La2Rh3PdIn2 (space group P3m1) by ML-r²SCAN → compression modulus 98 GPa